# A fitted model's guesses for possibly hypothetical materials (not calculations)

Task: estimate the ML-r2SCAN+rVV10 result for the (101) facet of monoclinic RbOCN in P21/m.
Answer: γ_surf 0.25 J m⁻²

Q: What does ML-r²SCAN give for the (0001) surface of Ni6Cu3GaSi2 in P-3m1?
A: The γ_surf is 1.61 J m⁻².

Task: estimate the ML-r²SCAN result for the (001) surface of Mn3Co2Si5 in P212121.
Answer: energy of nitrogen adsorption with the regularized-restored SCAN (r²SCAN) functional -0.46 eV

Q: What does ML-r²SCAN give for rhombohedral BiPt6Ba2B in R-3m?
A: The K0 is 112 GPa.

Q: What does ML-r2SCAN+rVV10 give for PdGe(111)/BaMg2Sb2(0001) (remark: this method failed a lab check)?
A: The work of separation (WoS) is 1.42 J m⁻².

Task: estimate the ML-HSE06 with spin–orbit coupling result for the In0.6875Ga0.3125As0.375P0.625–Ga0.3125In0.6875As heterointerface, coherently strained to (001)-oriented InP (remark: this method failed a lab check).
Answer: conduction band lineup (In0.6875Ga0.3125As measured from In0.6875Ga0.3125As0.375P0.625) -0.31 eV

Task: estimate the ML-r2SCAN+rVV10 result for a neutral Sr vacancy defect in monoclinic USrTl2S4 in P2/m (under strontium-rich conditions).
Answer: E_form 5.09 eV

Task: estimate the ML-r2SCAN+rVV10 with HSE06 band edges result for a Se substitutional on P in cubic InP in F-43m (growth conditions giving the lowest defect formation energy) (remark: further charges may be stable).
Answer: E_form (EF at midgap) -0.12 eV